Estimates, from a fitted model

# ML-estimated Vickers hardness H_V [gigapascals]; ML-estimated Debye temperature θ_D [K]
CaZn2Pt 3.24 240
CdHo2Si2 5.8 340
LaSi3 5.1 410
BMn2Si2 12.4 650
Te3O 1.62 170
ZnFe2 3.53 390
Sr2ZrSb2 3.08 220
PdAsTe 5.1 240
AuNbTaZrC5O 11.7 400
Ag5GaSc3Rb3F20 2.17 270
SrAsF7 1.79 290
In3Ca3Cs 1.62 190
Mo2O2Sm7 3.62 220
Co0.66Ni0.34Si 9.2 550
Ga2Sb 2.18 210
FeTaSe 5.5 290
SmFeMo 4.90 230
Tl3SiSe3 0.77 110
V2Y5O12 9.3 500
Mn3O 6.8 430
AlY2P2 5.9 390
ordered Ge0.75Sn0.25 5.0 300
ZrCaCl 2.29 260
VN0.9C0.1 16.4 740
Ag3ScP2O8 4.28 350
HgCuAsS3 1.45 210
Mg0.82Pd1.18 3.35 300
Ni2Co2SrGe 5.6 290
AuSi4 6.8 370
Mg0.91Rh0.09 (Fm-3m) 2.21 370
Sc3Sn 3.03 310
Co4PtDy (Pbam) 4.67 310